At the ML-DFT-r2SCAN level, the amorphous Al₂O₃/crystalline MoZrC₂ interface, with 4.5 O/nm² at the interface (remark: a learned potential made the glass; this method failed a lab check) shows an effective work function of 4.10 eV. According to ML-DFT-r2SCAN, BAs(110) with a Rh₂Sb overlayer has an interface energy of 0.88 J/m². At the ML-DFT-r2SCAN level, Y₁₂Be₁₁Zn₃Co₂ in Cmm2 shows a shear modulus of 37.3 GPa. At the ML-DFT-r2SCAN level, Sb3Y on amorphous HfO2 with 4.5 O/nm² between them (remark: a learned potential made the glass) shows a unrelaxed work of separation of 3.15 J/m². At the ML-r2SCAN+rVV10 level, SrTiGeO₅ in P2₁/c shows a bulk modulus of 119 GPa. According to ML-DFT-r2SCAN, Ti₂Ir₃PtRh₇ in P2₁/m has a bulk modulus of 286 GPa. At the ML-r2SCAN+rVV10 level, the Pb(001)/AlF₃(011̄2) interface (remark: this method failed a lab check) shows a work of separation of 0.25 J/m². According to an ML model of a learned potential, non-crystalline Ga–Ge–Se–S (13 at.% Ga, 12 at.% Ge, 52 at.% Se and 23 at.% S) has a density of 3.75 g/cm³. According to ML-DFT-r2SCAN, the (0 0 1) surface of V₁₂O₂₉ in C2/m has a work function of 6.50 eV. According to ML-DFT-r2SCAN, the (10-1) surface of Pb3Bi2Te6 in C2/m has an ionization energy of 4.98 eV. At the ML-r2SCAN+rVV10 level, the (1 0 0) surface of Y₃AsS₆ in Cmc2₁ shows a surface energy of 0.63 J/m2. At the ML-r2SCAN+rVV10 level, Zn3GeAs6Se7S6 in P-3m1 shows a bulk modulus of 38.8 GPa.